ML estimates for known or invented materials (not simulated directly)

crystal & space group & method & interband contribution to ε_2 at 2 eV \\
\hline
Ba3AlFe9Ni6Sb7 & C2/m & ML-DFT-r2SCAN & 14.6 \\